NaMg₂AlSe₄ (#121) | ML-DFT (r2SCAN) | bulk modulus B 42.5 GPa